According to ML-HSE06 hybrid DFT, Sb replacing Sn in La3CuSnSe7 (space group No. 173) (remark: further charges may be stable) has a donor ionization energy (1+/0) of 0.99 eV.
At the ML-r²SCAN with HSE06's shift level, amorphous Sn0.72Mg0.2Si0.08Ox (remark: a learned potential made the glass; this method failed a lab check) shows a refractive index at 633 nm of 1.967.
At the ML-r²SCAN+U+rVV10 level, RaCl4 (space group No. 58) shows a m_e* (DOS) of 9.5 m0.
At the ML-r²SCAN+rVV10 level, Rh (111)/LaPO4 (001) (monazite type) shows an interfacial separation of 1.98 Å.
At the ML-HSE06 hybrid DFT level, BaSrMgTeO6 (space group No. 129) shows an estimated minimum direct band gap of 4.26 eV.
According to ML-r2SCAN meta-GGA, Ru3GaGeAs (space group No. 38) has a cohesive energy of 5.03 eV atom⁻¹.
According to ML-r2SCAN meta-GGA, CuMgPdO4 (space group Imma) has an estimated bandgap volume deformation potential α_V of 0.38 eV.
According to ML-r²SCAN+rVV10, MgSe2 (110) covered by CuAlSe2 (110) has a smallest cross-interface atomic separation of 2.38 Å.